Estimates, from a fitted model

# ML-estimated enthalpy of formation ΔH_f [eV/atom]; ML-estimated bulk modulus B [GPa]
Ca15 N19 Si6 Sm1 is -1.36 109
ordered Zr$_{0.3}$Ti$_{0.7}$Ni is -0.38 141
Ru$_7$IrS$_{16}$ [Immm] is -0.65 189
Na2H2SO5 is -1.72 31.8
Si4Ni13 is -0.44 209
Sn$_2$Ni is -0.24 96
CoBr3 is -0.59 14.9
Ge3Bi2Se6 is -0.37 43.7
BaO$_3$W is -2.59 189
LiGaH$_4$ (lithium gallium hydride) is -0.14 10.0
NdCd2 is -0.41 55
GdCuO$_2$ is -2.56 118
Te$_{0.99}$Se$_{0.01}$ is -0.02 19.3
MgH8Br2O4 is -1.25 22.9
ScBr$_3$ (scandium bromide) is -1.99 15.5
SrH$_{12}$TeO$_{10}$ is -1.26 30.7
Hf$_2$C is -0.84 162
Ga0.08C0.92B4.222 is -0.10 224
K$_4$Tb$_3$Ir$_2$Cl$_9$Br$_{12}$ is -1.72 13.3
Mn$_2$Si [Pnma] is -0.33 153
SmCo0.99Fe0.01O2.982 is -2.60 183
Mn$_2$TeOF$_4$ [Cmcm] is -2.24 48.4